Surrogate-model predictions

## Cmc21 Cs2S3(110) on F-43m AlP(111)A
surrogate r2SCAN+rVV10 results
W_sep: 0.5 J m-2

## Ba₂ZnBi₂ (011)/titanium dioxide (110) [P4₂/mnm] interface
surrogate r2SCAN+rVV10 results
W_sep: 1.1 J m-2

## ruthenium (101̄1)/tantalum diboride (101̄2) interface
surrogate r2SCAN+rVV10 results
W_sep: 4.7 J m-2

## pentatitanium trisilicide (101̄1)/CuAu (101) interface
surrogate r2SCAN+rVV10 results
W_sep: 3.2 J m-2

## niobium tetratelluride (110)/MgPd (110) interface
surrogate r2SCAN+rVV10 results
W_sep: 1.1 J m-2

## copper (111)/LaNi₂ (100) interface
surrogate r2SCAN+rVV10 results
W_sep: 3 J m-2

## Pm-3m TiRu(111) on P4/mmm TiAlN2(001) [rock salt (100)]
surrogate r2SCAN+rVV10 results
W_sep: 3.3 J m-2

## Ir₂Si (010)/copper germanium sulfide (010) interface
surrogate r2SCAN+rVV10 results
remark: this method failed a lab check: work of separation
W_sep: 2 J m-2

## barium bismuthate (010)/lanthanum yttrium oxide (001) interface
surrogate r2SCAN+rVV10 results
W_sep: 1.8 J m-2

## Im-3m V(110) on C2/m TiO(20-1)
surrogate r2SCAN+rVV10 results
W_sep: 3.2 J m-2

## silver (111)/Sn-terminated zirconium tin carbide (0001) (211 MAX structure) interface
surrogate r2SCAN+rVV10 results
remark: this method has passed no lab check, and failed one on pairs that react
W_sep: 2 J m-2

## yttrium orthovanadate (100)/terbium arsenate (100) interface
surrogate r2SCAN+rVV10 results
W_sep: 1.7 J m-2

## aluminum (001)/W-terminated ditungsten boride (001) (CuAl2 structure) interface
surrogate r2SCAN+rVV10 results
remark: this method has passed no lab check, and failed one on pairs that react
W_sep: 4.4 J m-2

## scandium diboride (0001)/B₁₃C₂ (0001) interface
surrogate r2SCAN+rVV10 results
W_sep: 4.6 J m-2

## Ta₂Ni (101)/aluminum (111) interface
surrogate r2SCAN+rVV10 results
W_sep: 4.5 J m-2

## aluminum phosphide (110)/sodium yttrium sulfide (101̄1) interface
surrogate r2SCAN+rVV10 results
W_sep: 0.8 J m-2